Crystal, Symmetry, System, Method, Remark, Result
amorphous Ge52Sb20Te28, -, -, ML-r2SCAN+rVV10, a learned potential made the glass, Young's modulus 40.1 GPa
LaS in contact with GaSb(001), -, -, ML-DFT-r2SCAN, -, interface energy 0.32 J/m²
YIn in contact with GaP(001), -, -, ML-DFT-r2SCAN, -, interface energy -0.87 J/m²
AsGeSe, C2/m, I_Se, ML-DFT-HSE06, further charges may be stable, transition level above valence band (+1/0) 0.78 eV